Estimates from a network trained on simulations for materials that may not exist (not first-principles results):

crystal & space group & system & method & energy to exchange two nearby atoms [eV] \\
\hline
Ni$_3$CaP$_2$ & C2/m & Ca_P–P_Ca double antisite, charge: 0 & ML-r2SCAN & 4.18 \\
ordered Hf$_{0.75}$Zr$_{0.25}$Ni & Pmm2 & Ni_Hf–Hf_Ni double antisite, charge: 0 & ML-r2SCAN & 2.62 \\